Estimates for ideal, clean interfaces

Formula, Functional, Remark, Result
P213 cobalt monosilicide (111) deposited on P42/mnm titanium dioxide (101), surrogate r2SCAN+rVV10, this method failed a lab check: work of separation, work of interfacial separation 1.61 J m⁻²
Fm-3m Co2FeAl(100) deposited on Fm-3m platinum(111), surrogate r2SCAN+rVV10, -, work of interfacial separation 4.86 J m⁻²
Ba(110) on BaO(110) (rock salt structure), surrogate r2SCAN+rVV10, this method failed a lab check: a work of adhesion's change between two substrates, work of separation (WoS) 0.87 J m⁻²
Pbam Ru5Si3(110) deposited on F-43m copper(I) bromide (110), surrogate r2SCAN+rVV10, this method failed a lab check: work of separation, work of interfacial separation 1.75 J m⁻²
P4/mmm NbRu(111) deposited on Fdd2 gold(III) oxide (110), surrogate r2SCAN+rVV10, this method failed a lab check: work of separation, work of interfacial separation 6.56 J m⁻²
Fm-3m Rb2Se(111) on Fd-3m Mg2GeO4(111), surrogate r2SCAN+rVV10, -, work of interfacial separation 1.44 J m⁻²
P63mc molybdenum mononitride (10-10) deposited on Pmc21 AlInN2(100) [wurtzite (11-20)], surrogate r2SCAN+rVV10, this method failed a lab check: work of separation, work of interfacial separation 2.81 J m⁻²
Im-3m chromium(110) deposited on I4/mcm ditungsten boride (211), surrogate r2SCAN+rVV10, -, work of interfacial separation 4.83 J m⁻²